The numbers that follow are not calculations or measurements: all are machine-learned estimates of what the specified method would give. Some random noise has been added.

Modelling W (110) in contact with polar orthorhombic hafnia-type HfO₂ (210) across an interface containing Si impurities at 6.1e14 cm⁻² (remark: this method failed a lab check: a work of adhesion's change between two substrates) with estimated r²SCAN+rVV10, one finds that the relaxed work of separation is 1.5 J m-2.
In the case of Au on Ge's site next to Sb on O's site in rutile GeO2 (P42/mnm), the binding energy (positive if they attract) (between neutral defects) from estimated DFT-HSE06 is about 2.5 eV.
For a system consisting of a defect pair of a substitutional silver atom and interstitial cobalt in Ge, the estimated DFT-HSE06 association energy for neutral defects (> 0 is attractive) is 1.27 eV.
Based on estimated DFT-HSE06, the binding energy (positive if bound) for neutral defects for palladium at an interstitial site neighboring iron at an interstitial site in Si is estimated at 1.11 eV.
Estimated r²SCAN+rVV10 puts the interfacial work of separation (both surfaces relaxed, impurity retained by the one that binds it more strongly) for La₂SiO₅ (100) coated with Pb (111), with 0.80 ML of F at the boundary (remark: this method failed a lab check: a work of adhesion's change between two substrates) at about 1.5 J m-2.
According to estimated DFT-r2SCAN, the impurity-modified work of separation for a layer of Sb (0001) on a substrate of C54-type TiSi₂ (111) with F at a coverage of 1.29 ML sandwiched between them (remark: not checked against measurements) equals about 0.1 J m-2.
The estimated DFT-r2SCAN value of the best-site segregation energy for an interface between amorphous La₂O₃ and Ge (001) containing the N_Ge substitutional defect (remark: an idealized interface; a learned potential made the glass) is -1.7 eV.
The segregation energy per atom (most stable interface position minus a position inside the semiconductor) that estimated DFT-r2SCAN assigns to substitutional Sn on the Si site at the SiGe (001) face beneath a layer of amorphous Nb₀.₉Ti₀.₁O₂.₄₅ (remark: an idealized interface; a learned potential made the glass) is 0.08 eV.
The segregation energy (best interface site versus semiconductor bulk, negative values favour pile-up) that estimated DFT-r2SCAN assigns to Al occupying one Si site at the interface of AuCu on SiGe (110) (remark: an idealized interface) is -1.19 eV.
Q: What is the estimated DFT-HSE06 defect binding energy (pair and separate parts all uncharged, positive means bound) for the 1NN complex of a single Mo adatom with substitutional Ca on the W site in 1L-WS₂? A: about 5.3 eV.
